These calculated values have been blurred a little, so none is exact

| formula | space group | system | functional | result |
|---|---|---|---|---|
| zinc-blende ZnSe | F-43m | vacancy of Se next to a vacancy of Se | approximate HSE06 | E_CBM - E(2+/4+) 1.85 eV |
| hafnon (HfSiO4) | - | vacancy-H pair (V_O–H_i) | approximate HSE06 | pairing energy for (V_O–H_i) (q = -1) from V_O (q = 0) + H_i (q = -1) (positive = bound) -0.07 eV |
| GaSb | - | Si-Te pair (Si_Sb–Te_Sb) | approximate HSE06 | pairing energy for EF at the CBM (positive = bound) 0.28 eV |
| rhombohedral LaAlO3 | - | Hf-vacancy pair (Hf_Al–V_O) | approximate HSE06 | pairing energy for (Hf_Al–V_O) (q = +1) from Hf_Al (q = +1) + V_O (q = 0) (positive = bound) -0.05 eV |